{"formula": "V2AsSe2", "sg": "R-3m, no. 166", "xc": "ML-r2SCAN+rVV10", "E_f [eV atom⁻¹]": -0.76}
{"formula": "GaN/amorphous Dy0.7In0.3O0.91N0.39 interface", "xc": "ML-r2SCAN with hybrid band edges", "remark": "a learned potential made the glass; this method failed a lab check; 4f levels left out", "band offset CBM(insulator) − CBM(semiconductor) [eV]": -0.13}
{"formula": "melt-quenched amorphous Si27As11Se62", "xc": "ML-r2SCAN", "remark": "a learned potential made the glass", "εs": 6.55}
{"formula": "Sr3Ag2Sn2", "sg": "C2/m, no. 12", "xc": "ML-r2SCAN", "shear modulus G [GPa]": 18.3}
{"formula": "Ca2GeSe4", "sg": "Pnma", "xc": "ML-DD-r2SCANH with spin-orbit coupling", "predicted band gap [eV]": 3.47}
{"formula": "half-Heusler DyPdSb", "case": "V_Sb defect, under the most favorable growth conditions for the defect", "xc": "ML-r2SCAN with HSE06 band edges", "remark": "further charges may be stable", "defect formation energy at mid-gap [eV]": 3.01}
{"formula": "junction between Al0.5In0.5As and GaSb0.8125As0.1875, pseudomorphic on In0.75Al0.25As(110)", "xc": "ML-HSE06 with spin–orbit coupling", "remark": "this method failed a lab check", "band offset CBM(second layer) − CBM(first layer) [eV]": 0.28}
{"formula": "SrMg6Lu6Ti2O20", "sg": "R-3", "case": "neutral O vacancy, O-rich", "xc": "ML-r2SCAN+U", "E_form [eV]": 6.52}
{"formula": "Mn3Zn4Al4", "sg": "P-1, no. 2", "xc": "ML-r2SCAN", "Drude plasma energy ħΩ_p [eV]": 3.09}
{"formula": "SrY2Ga6", "sg": "P6/mmm, no. 191", "xc": "ML-r2SCAN", "Drude plasma energy ħΩ_p [eV]": 3.89}
{"formula": "Zr", "sg": "P6_3/mmc, no. 194", "case": "Co at infinite dilution", "xc": "ML-r2SCAN", "ΔH_sol (elemental solute reference) [eV]": 1.00}
{"formula": "TiHgRuPtF12", "sg": "P2_1, no. 4", "xc": "ML-r2SCAN and HSE06", "optical dielectric constant": 2.89}
{"formula": "junction between AlSb0.5625As0.4375 and Ga0.0625In0.9375P, pseudomorphic on InP(001)", "xc": "ML-HSE06 with spin–orbit coupling", "remark": "this method failed a lab check", "band offset CBM(second layer) − CBM(first layer) [eV]": -0.61}
{"formula": "InSnTaO6", "sg": "P321, no. 150", "case": "H_i defect", "xc": "ML-DD-RSH-CAM", "remark": "further charges may be stable", "acceptor ionization energy (0/1−) [eV]": 5.73}
{"formula": "Cu2ZrSc(11-21) surface", "sg": "P6_3/mmc, no. 194", "xc": "ML-r2SCAN", "surface energy [J m-2]": 1.73}
{"formula": "ZrAu2Zn", "sg": "I4/mmm", "xc": "ML-r2SCAN", "shear modulus G [GPa]": 27.1}
{"formula": "Ra3Fe2DyO9", "sg": "P-3m1", "xc": "ML-HSE06", "remark": "4f levels left out", "predicted band gap [eV]": 0.00}
{"formula": "Cd6O5F2", "sg": "I-4m2", "case": "(001) surface", "xc": "ML-r2SCAN", "valence band maximum below the vacuum level [eV]": 6.76}
{"formula": "double-layer Ta2Te3", "xc": "ML-r2SCAN+rVV10", "remark": "this method failed a lab check", "W_sep [J m-2]": 0.352}
{"formula": "melt-quenched amorphous (Ta2O5)0.89(Lu2O3)0.11", "xc": "ML-r2SCAN+rVV10", "remark": "a learned potential made the glass", "Young's modulus of elasticity [GPa]": 92}
{"formula": "NaMn3GaO8", "sg": "R-3m, no. 166", "xc": "ML-r2SCAN", "shear modulus G [GPa]": 51}
{"formula": "TaCoAl5", "sg": "P4/mmm, no. 123", "case": "pair of Co_Al and Al_Co antisite defects, charge: 0", "xc": "ML-r2SCAN", "ΔE for site exchange of a nearby atom pair [eV]": 1.65}
{"formula": "orthorhombic Ba2ZnBi2(010) contacted by hexagonal PtSb(10-10)", "xc": "ML-r2SCAN+rVV10 with HSE06 band edges", "remark": "this method failed a lab check", "Schottky barrier Φn [eV]": 0.32}
{"formula": "amorphous Hf66Al34 oxynitride with 17% N", "xc": "ML-r2SCAN", "remark": "a learned potential made the glass", "εs": 17.3}